Machine-learning estimates, not calculations

Compound  Case  Theory  Migration barrier [eV]
zinc-blende BAs  B-site Mo with an adjacent B vacancy with charge +2  estimated r2SCAN  3.79